About these data: all values are estimated by a machine-learned model of the named method and are neither calculated nor measured. Some random noise has been added.

Modelling a Nb-vacancy complex (V_C–Nb_C) in cubic diamond (C) with estimated HSE, one finds that the binding energy of the complex (positive if bound) for neutral pair from neutral constituents is 8.9 eV.
Based on estimated HSE, the binding energy E_b (neutral defects, energy cost of separating the pair) for a complex of a Si atom occupying an O lattice site and the Fe interstitial in m-HfO2 is estimated at about 2.9 eV.
The short answer is that the estimated HSE Eb (isolated defects minus complex) for neutral defects for a cobalt interstitial next to a lithium interstitial (Co_i–Li_i) in cuprite cuprous oxide is 1.5 eV.
Evaluating the binding energy (neutral pair from neutral constituents, positive = bound) for a Zn–C defect pair (Zn_Al–C_O) in alpha-Al2O3 (R-3c, #167) with estimated HSE gives 0.5 eV.
